AlSc2Se2BrCl4(0 0 1) (space group P-1, #2) (from the bulk band edges) was studied in ML-HSE06, where its ionization potential equals 7.28 eV.

Within ML-r2SCAN with HSE06's shift, amorphous Al48Si33P19 oxide (remark: a learned potential made the glass; this method failed a lab check) is found to have a predicted Tauc-plot optical bandgap of 6.71 eV.